Estimates, from a fitted model

For each compound: ML-estimated energy gap [eV]; ML-estimated volume modulus [gigapascals]; ML-estimated formation enthalpy [eV atom⁻¹]; ML-estimated volume per atom [Å³]; ML-estimated thermal conductivity [W/(m K)]
Ba<sub>2</sub>Sb<sub>2</sub>Se<sub>3</sub>O<sub>2</sub>: 1.7 35.5 -1.65 26 0.9
rubidium hafnium mercury sulfide Rb<sub>2</sub>Hf<sub>2</sub>Hg<sub>3</sub>S<sub>8</sub>: 2.5 27.8 -1.11 27 0.55
Ta<sub>2</sub>K<sub>3</sub>Te<sub>11</sub>P: 0.9 17.6 -0.53 34 0.70
CsRbP<sub>1.3</sub>Bi<sub>0.7</sub>Se<sub>8</sub>: 1.7 14.7 -0.56 32 0.44
SrSe<sub>0.75</sub>S<sub>0.25</sub>: 3.8 48.8 -2.37 29 5.4
BeS<sub>0.6</sub>Se<sub>0.4</sub>: 3.9 98 -1.12 15.5 40
CdCu2SiSe4 (space group Pmn21): 1.9 70 -0.48 22 1.3
rubidium lutetium sulfide RbLu<sub>7</sub>S<sub>11</sub>: 2.2 62 -2.23 25 2.1
Cd<sub>0.04</sub>Zn<sub>5.96</sub>S<sub>5</sub>Cl<sub>2</sub>: 2.8 47.1 -1.08 21 2.0
silver tin bismuth selenide AgSn<sub>0.82</sub>Bi<sub>0.18</sub>Se<sub>2</sub>: 0.59 56 -0.33 24 0.38
Ba<sub>3</sub>GeO<sub>5</sub>: 4.4 75 -2.84 17.2 1.6
SrDy<sub>0.85</sub>Ho<sub>0.15</sub>CoS<sub>3</sub> (space group Pnma, No. 62): 1.4 61 -1.84 22 1.3
La4.5Cu6.33Bi0.5S7O4: 1.7 82 -1.85 17.3 1.1
Y<sub>1.9</sub>Ho<sub>0.1</sub>GaCrO<sub>6</sub> (space group P2<sub>1</sub>/c, No. 14): 3.3 192 -3.16 11.2 3.3
Al4SnSe7: 2.9 29.2 -0.95 26 1.1
La<sub>5</sub>Cu<sub>6.33</sub>S<sub>6.3</sub>W<sub>0.7</sub>O<sub>4</sub>: 1.9 93 -1.91 17.1 1.5
rubidium zinc phosphide RbZnP (space group P6<sub>3</sub>/mmc, No. 194): 1.7 38.6 -0.55 26 4.0
strontium zirconium selenide Sr<sub>3</sub>Zr<sub>2</sub>Se<sub>7</sub> (space group P4<sub>2</sub>/mnm, No. 136): 1.1 57 -1.90 27 0.8
Mo<sub>0.82</sub>W<sub>0.18</sub>S<sub>0.41</sub>Se<sub>1.59</sub>: 1.7 49.3 -0.80 19.7 22
YAgTe<sub>2</sub>O<sub>8</sub>: 2.9 113 -1.67 13.3 2.4
bismuth iron nickel oxide BiFe<sub>0.99</sub>Ni<sub>0.01</sub>O<sub>3</sub>: 2.3 103 -1.47 12.9 3.5
sodium thallium fluoride Na<sub>0.95</sub>Tl<sub>0.05</sub>F (space group Fm-3m, No. 225): 8.9 45.1 -2.88 13.2 6.1
Ag2CaSiO4: 2.8 98 -2.12 13.2 1.6
potassium silver bromide K<sub>0.05</sub>Ag<sub>0.95</sub>Br (space group Fm-3m, No. 225): 2.6 36.2 -0.57 25 0.57
Br<sub>6</sub>CdK<sub>3</sub>Rb: 4.6 13.6 -1.79 34 0.51
Al0.09Ga0.91Sb: 0.8 57 -0.22 29 13
Ba<sub>3</sub>P<sub>0.1</sub>V<sub>1.9</sub>O<sub>8</sub>: 3.6 69 -3.08 16.1 1.8
LaAlTe<sub>5</sub>Zn<sub>2</sub>: 1.4 37.2 -0.90 30 0.9
GdMoO4Cl: 3.4 62 -2.65 17.4 2.7
CeP<sub>2</sub>Li<sub>2</sub>O<sub>6</sub>: 3.3 62 -2.87 13.0 2.8
LiGaSi<sub>2</sub>Te<sub>6</sub>: 1.2 25.5 -0.44 30 1.1
Sc<sub>0.47</sub>Cd<sub>0.55</sub>Sb<sub>0.45</sub>Te<sub>0.53</sub>: 0.73 44.8 -0.77 28 1.5